Note: every value here is a machine-learned estimate of the named method's result; none was calculated or measured. Some random noise has been added.

Turning to the 1NN complex of substitutional Be with the Cr_Si substitutional defect in Si, the ML-predicted HSE06 complex binding energy (sum of the two neutral formation energies minus that of the neutral pair) amounts to about 0.8 eV.
Note on As at a site normally held by Ge directly beside the vanadium interstitial in SiGe (F-43m) (remark: all defects neutral): pairwise binding energy with ML-predicted HSE06 is about 0.5 eV.
Density functional theory with ML-predicted HSE06 puts the pair dissociation energy (energy needed to split the neutral pair into isolated neutral defects) for the nearest-neighbour pair of one Co atom in place of a host Si atom and the Co_Si substitutional defect in silicon at 0.4 eV.
If ML-predicted HSE06 is used for the P-on-Ge substitution next to the Ni_Ge substitutional defect in SiGe, ordered as zinc blende (the real alloy is random), the resulting pair binding strength (energy by which the neutral pair lies below its separate neutral constituents) is about 1.1 eV.
If ML-predicted HSE06 is used for the Sc_Si substitutional defect and substitutional Al on the Si site on neighbouring sites in SiGe, ordered as zinc blende (the real alloy is random), the resulting binding energy (energy released when two neutral defects form a neutral pair) is 0.5 eV.
Applied to a vacancy whose nearest neighbours include four Si in Ge, ML-predicted HSE06 gives the total binding energy (fully separated minus clustered, neutral charge states throughout) as 0.3 eV.
The ML-predicted HSE06 value of the neutral binding energy (referenced to the two isolated neutral defects, positive if pairing is favoured) for a defect pair in Ge (Fd-3m) with a single Bi atom replacing Ge next to one Cr atom in place of a host Ge atom is 1.28 eV.
Method: ML-predicted HSE06; property: sequential binding energy (energy with which the preformed neutral cluster holds one further neutral interstitial); structure: a single Zr interstitial held at a complex of one vacancy and two S on adjoining lattice sites in Ge (Fd-3m); value: 3.2 eV.
Going by ML-predicted HSE06, the neutral-interstitial binding energy for the F_i defect held at the vacancy-centred AsV cluster in Si should be 2.8 eV.
Turning to the product of Zr at an interstitial site falling into a monovacancy in germanium, the ML-predicted HSE06 pair binding energy (energy of the isolated neutral defects minus that of the neutral pair) amounts to about 2.6 eV.
In the ML-predicted HSE06 description of one Ta atom in an interstitial position and the N interstitial in adjacent positions in the SiGe (F-43m) lattice (remark: all defects neutral), the binding energy is 2.0 eV.
As for an interstitial Fe atom bound to a dopant-vacancy complex of composition TeV in germanium, the interstitial detachment energy (cost of moving the added interstitial far from the cluster, all species neutral) with ML-predicted HSE06 comes out at 3.07 eV.
For a cluster of one Zn substituted next to a vacancy in germanium with the W_i defect attached, the trap binding energy (last interstitial only, all species neutral, positive if trapped) at the ML-predicted HSE06 level of theory is 2.7 eV.
Our ML-predicted HSE06 estimate of the defect-pair binding energy (all species neutral, positive for attraction) for an interstitial Cr atom paired with a single Pt interstitial at nearest-neighbour distance in germanium is about 1.0 eV.
